Surrogate-model predictions

estimated DFT-HSE06 predicts that an Ag–As defect pair (Ag_{Si}–As_{Si}) in diamond cubic Si (remark: shallow levels aren't counted) has a transition level above valence band (+1/0) of 0.32 eV.

surrogate DFT-HSE06 gives Sn on Hf's site next to Y on Hf's site in HfO2 (Pca21) (remark: shallow levels aren't counted) a transition level above valence band (0/-1) of 0.68 eV.

ML-predicted DFT-HSE06 gives a Sr–H defect pair (Sr_{B}–H_{i}) in cubic BAs (F-43m) (remark: shallow levels aren't counted) a transition level above valence band (-1/-2) of 1.7 eV.

estimated DFT-HSE06 predicts that an As–F defect pair (As_{Hf}–F_{i}) in HfZrO4 (Pc) (modeled as an ordered alloy) (remark: shallow levels aren't counted) has a transition level above valence band (+2/+1) of 0.59 eV.